Machine-learning estimates, not calculations

Q: What does ML-r²SCAN+rVV10 give for a TaSi$_2$(10$\bar{1}$1)/Co$_2$MnSi(111) junction?
A: The work of separation is 4.65 J/m².

Q: What does ML-r²SCAN+rVV10 give for a cubic La(111)/FeCo(110) junction?
A: The work of separation is 3.36 J/m².